Properties predicted by machine learning for possibly hypothetical materials (not first-principles results)

| formula | symmetry | method | remark | result |
|---|---|---|---|---|
| amorphous Si51S27Se22 | - | ML-r²SCAN with HSE06's shift | a learned potential made the glass; this method failed a lab check | predicted Tauc gap 2.1 eV |
| Ni2Zr4N(100) surface | Fd-3m | ML-LDA | - | electron work function 3.7 eV |